Within ML-r²SCAN, the (0001) surface of LaAl4Si3 [R-3m] is found to have a surface energy γ of 0.82 J/m².
Within ML-r²SCAN+rVV10 with HSE06 band edges, the point defect Se$_\text{Te}$ in rhombohedral InSiTe [R$\bar{3}$m] (remark: further charges may be stable) is found to have a charge-state transition level (0/−1) referenced to the VBM of 1.20 eV.
Within ML-HSE, rhombohedral Na$_2$Li$_2$Ca$_3$GeCl$_{12}$ [R3] is found to have a predicted E$_g$ of 5.25 eV.
Within an ML model of the study of a defect (r²SCAN, against HSE06's band edges), interstitial H in ZnCN2 [I-42d] (remark: further charges may be stable) is found to have a defect formation energy at mid-gap under the most favorable growth conditions of 1.78 eV.